Surrogate-model predictions

We ran ML-predicted HSE06 hybrid DFT on vacancy-mediated O diffusion on the C sublattice in diamond-cubic C (Fd-3m) (2+ charge state) and found that its migration barrier is 6.99 eV.
We ran surrogate HSE06 hybrid DFT on Ga on Si's site next to interstitial Cr in beta-Si3N4 (P63/m) and found that its binding energy of the complex (Ga_{Si}′ + Cr_{i}^{×} -> (Ga_{Si}-Cr_{i})′, > 0 is attractive) is 0.23 eV.
When a Si–Nb defect pair (Si_{Ge}–Nb_{Ge}) in α-quartz GeO2 (P3121) is calculated with ML-predicted HSE06 hybrid DFT (remark: shallow levels aren't counted), the (+/0) charge transition level above the VBM is 4.55 eV.
We ran ML-estimated HSE06 hybrid DFT on a Ta–Fe defect pair (Ta_{Al}–Fe_{Al}) in wurtzite AlN and found that its binding energy of the complex (Fe_{Al}^{×} + Ta_{Al}^{••} -> (Fe_{Al}-Ta_{Al})^{••}, > 0 is attractive) is 0.05 eV.
We ran ML-predicted r2SCAN meta-GGA on vacancy-mediated In diffusion on the Si sublattice in fluorite-type NiSi2 (Fm-3m) and found that its migration barrier is 1.92 eV.
When a Li–N defect pair (Li_{i}–N_{O}) in A-type La2O3 is calculated with ML-HSE06 hybrid DFT, the binding energy of the complex (N_{O}^{••} + Li_{i}^{•} -> (N_{O}-Li_{i})^{•••}, > 0 is attractive) is -0.22 eV.
When interstitial Be next to interstitial Fe in 4H-SiC (P63mc) is calculated with ML-HSE06 hybrid DFT, the binding energy of the complex (Be_{i}^{••} + Fe_{i}^{•} -> (Be_{i}-Fe_{i})^{•••}, > 0 is attractive) is -0.69 eV.
When a Zn–Si defect pair (Zn_{Zr}–Si_{Zr}) in HfZrO4 (Pc) (an ordered alloy) is calculated with estimated HSE06 hybrid DFT (remark: shallow levels aren't counted), the (2+/+) charge transition level below the CBM is 5.18 eV.